# Predictions of a model fitted to DFT for materials that may not exist (not first-principles results)

[ML-HSE] LiFr3Cl6 (P21/c): estimated band-gap energy = 3.17 eV